Estimated by a model fitted to DFT

Task: estimate the ML-estimated HSE06 result for a Na-on-Si substitution complexed with a Cu-on-Si substitution (Na_Si–Cu_Si) in alpha-quartz silicon dioxide (remark: shallow levels aren't counted).
Answer: (5−/6−) CTL above the VBM 5.98 eV

Task: estimate the surrogate HSE06 result for interstitial O complexed with a missing Hf atom (O_i–v_Hf) in monoclinic hafnium dioxide (remark: shallow levels aren't counted).
Answer: (+/0) CTL above the VBM 1.06 eV

Task: estimate the ML-HSE06 result for a Mo-on-Ga substitution complexed with a C-on-Ga substitution (Mo_Ga–C_Ga) in hexagonal gallium(III) nitride.
Answer: E_bind (positive = bound) for neutral pair from neutral constituents 0.87 eV

Q: What does surrogate r2SCAN give for migration of the Cl_Si–v_Si pair in silicon carbide in #186 (4H, +1 charge state)?
A: The migration barrier is 5.47 eV.

Task: estimate the estimated HSE06 result for Li at an interstitial site complexed with an As-on-Zr substitution (Li_i–As_Zr) in monoclinic zirconium oxide.
Answer: E_bind (positive = bound) for (As_Zr-Li_i)⁰ from As_Zr⁻ + Li_i⁺ 0.64 eV

Q: What does ML-estimated r2SCAN give for migration of the Mn_Al–v_Al pair in aluminium oxide in #12 (θ-phase, -4 charge state)?
A: The migration barrier is 2.51 eV.